Properties predicted by machine learning:

tetragonal Y3Mg3Zr2Zn3Ni12 (P4mm, tetragonal) | ML-r2SCAN | interconnect figure of merit ρλ: 17.0 ×10⁻¹⁶ Ω m²
triclinic MgZn4NiPd17W (P1, triclinic) | ML-r2SCAN | interconnect figure of merit ρλ: 22.3 ×10⁻¹⁶ Ω m²
tetragonal MnRu5Ga4 (P4/mmm, tetragonal) | ML-r2SCAN | interconnect figure of merit ρλ: 10.0 ×10⁻¹⁶ Ω m²
tetragonal SiAuZn5 (P4/mmm, tetragonal) | ML-r2SCAN | interconnect figure of merit ρλ: 11.8 ×10⁻¹⁶ Ω m²
rhombohedral Pr4Te3I (R3, rhombohedral) | ML-r2SCAN | interconnect figure of merit ρλ: 22.5 ×10⁻¹⁶ Ω m²
rhombohedral Y3VAl8 (R3m, rhombohedral) | ML-r2SCAN | interconnect figure of merit ρλ: 34.5 ×10⁻¹⁶ Ω m²
tetragonal YTa2Ga2 (I4/mmm, tetragonal) | ML-r2SCAN | interconnect figure of merit ρλ: 11.7 ×10⁻¹⁶ Ω m²
BaPt6Al12 (R-3m) | ML-r2SCAN | interconnect figure of merit ρλ: 62.5 ×10⁻¹⁶ Ω m²
Nd4Al6Zn6Sn3Pd3 (Cm) | ML-r2SCAN | interconnect figure of merit ρλ: 28.9 ×10⁻¹⁶ Ω m²
triclinic Sc3InO (P-1, triclinic) | ML-r2SCAN+rVV10 | interconnect figure of merit ρλ: 33.6 ×10⁻¹⁶ Ω m²
monoclinic Ti3Co2Si3Ni4 (P2/m, monoclinic) | ML-r2SCAN | interconnect figure of merit ρλ: 28.1 ×10⁻¹⁶ Ω m²
trigonal Zr3Mn2 (P-3m1, trigonal) | ML-r2SCAN | interconnect figure of merit ρλ: 19.4 ×10⁻¹⁶ Ω m²
tetragonal InNi8Te4Au3 (P-4, tetragonal) | ML-r2SCAN+rVV10 | interconnect figure of merit ρλ: 16.4 ×10⁻¹⁶ Ω m²
hexagonal MgZn2Tc (P-6m2, hexagonal) | ML-r2SCAN | interconnect figure of merit ρλ: 13.9 ×10⁻¹⁶ Ω m²
orthorhombic Cu6CrAl (Amm2, orthorhombic) | ML-r2SCAN | interconnect figure of merit ρλ: 16.5 ×10⁻¹⁶ Ω m²
tetragonal Ba2Pd3Ga4Ge (P-4m2, tetragonal) | ML-r2SCAN | interconnect figure of merit ρλ: 17.3 ×10⁻¹⁶ Ω m²
orthorhombic Sr2Y2InCu3 (Pmm2, orthorhombic) | ML-r2SCAN | interconnect figure of merit ρλ: 21.9 ×10⁻¹⁶ Ω m²
monoclinic Ta2Si3Se7 (C2/m, monoclinic) | ML-r2SCAN+rVV10 | interconnect figure of merit ρλ: 70 ×10⁻¹⁶ Ω m²
tetragonal RaPd2P4 (I4/mmm, tetragonal) | ML-r2SCAN | interconnect figure of merit ρλ: 26.8 ×10⁻¹⁶ Ω m²
tetragonal Ti4V5Sn (P4/mmm, tetragonal) | ML-r2SCAN | interconnect figure of merit ρλ: 22.5 ×10⁻¹⁶ Ω m²
MnRhTiO6 (P-31c) | ML-r2SCAN+U | interconnect figure of merit ρλ: 60.9 ×10⁻¹⁶ Ω m²
monoclinic TiMo (P21/m, monoclinic) | ML-r2SCAN | interconnect figure of merit ρλ: 9.7 ×10⁻¹⁶ Ω m²
orthorhombic Ba2Ag4O3 (Cmmm, orthorhombic) | ML-r2SCAN | interconnect figure of merit ρλ: 49.3 ×10⁻¹⁶ Ω m²
IrAuMn4 (P4/mmm) | ML-r2SCAN | interconnect figure of merit ρλ: 22.3 ×10⁻¹⁶ Ω m²
Y11Zn2InSn6Ir3 (Amm2) | ML-r2SCAN | interconnect figure of merit ρλ: 35.4 ×10⁻¹⁶ Ω m²
trigonal IrCuB (P-3m1, trigonal) | ML-r2SCAN | interconnect figure of merit ρλ: 15.2 ×10⁻¹⁶ Ω m²
monoclinic Sc8AuNi2 (C2/m, monoclinic) | ML-r2SCAN | interconnect figure of merit ρλ: 35.8 ×10⁻¹⁶ Ω m²
rhombohedral La2Y4Ni9Rh9 (R-3m, rhombohedral) | ML-r2SCAN | interconnect figure of merit ρλ: 18.2 ×10⁻¹⁶ Ω m²
orthorhombic Y5Si (Cmmm, orthorhombic) | ML-r2SCAN | interconnect figure of merit ρλ: 28.5 ×10⁻¹⁶ Ω m²
monoclinic Ca2Ir2Ga (C2/c, monoclinic) | ML-r2SCAN | interconnect figure of merit ρλ: 25.6 ×10⁻¹⁶ Ω m²
tetragonal MgRh4Zn8 (I4/mmm, tetragonal) | ML-r2SCAN | interconnect figure of merit ρλ: 12.2 ×10⁻¹⁶ Ω m²
Ta2PdGa (P4/mmm) | ML-r2SCAN | interconnect figure of merit ρλ: 10.0 ×10⁻¹⁶ Ω m²